These calculated values have been blurred a little, so none is exact

h-BN (P63/mmc), Mg on B's site next to N on B's site
functional: approximate HSE
remark: Mg_B–N_B(-2) has rearranged away from the named sites; some electrons of Mg_B–N_B(-2) may be the host's own; the host may rearrange around Mg_B–N_B(-2)
(−2/−1) level relative to the valence band maximum: 5.08 eV

alpha-quartz GeO2 (P3121), Al on Ge's site next to Hf on Ge's site
functional: approximate HSE
acceptor ionization energy (−1/0): 1.9 eV